A fitted model's guesses for real and hypothetical materials (not calculations)

Zn4Cd4Ni5Bi8Pt5 (Pc) by ML-r²SCAN -> reflectance (dip in reflectance) 52.3 %
YCu2In2 (I4/mmm) by ML-r²SCAN -> reflectance (dip in reflectance) 44.7 %
La2Mg (#123) by ML-r²SCAN -> reflectance (dip in reflectance) 61.6 %
CuLi2Sn (#216) by ML-r²SCAN -> reflectance (dip in reflectance) 11.4 %